Sr3NF3 [Pm-3m], (110) surface
functional: ML-DFT (r2SCAN)
ionisation energy: 2.1 eV

Sc11Al10Zn8Pt10 [Cmmm]
functional: ML-DFT (r2SCAN)
predicted bandgap energy: 0.0 eV

Fr₃BiO₄ [P1̄, no. 2]
functional: ML-r2SCAN+rVV10
effective mass of electrons: 0.5 m0

ZrCr₂ on H-terminated diamond (001)
functional: ML-r2SCAN with HSE06 band edges
remark: this method failed a lab check
electron barrier height: 3.6 eV

SrCuFeF₇ [Cc, no. 9]
functional: ML-r2SCAN+U
remark: without LO-TO splitting
top zone-centre optical mode: 588 cm⁻¹

GaN₀.₅P₀.₅/In₀.₈₇₅Al₀.₁₂₅As₀.₄₃₇₅P₀.₅₆₂₅ heterojunction, strained to In₀.₈₁₂₅Ga₀.₁₈₇₅P (001)
functional: ML-HSE06 + spin-orbit coupling
remark: this method failed a lab check
valence band offset of GaN₀.₅P₀.₅ with respect to In₀.₈₇₅Al₀.₁₂₅As₀.₄₃₇₅P₀.₅₆₂₅: 0.0 eV

Ca₆MgCu₂₂ [Fm3̄m, no. 225]
functional: ML-DFT (r2SCAN)
bulk elastic modulus: 84 GPa

RhPdAgSn(2 1 0) surface [F4̄3m, no. 216]
functional: ML-DFT (r2SCAN)
surface energy σ: 1.3 J/m²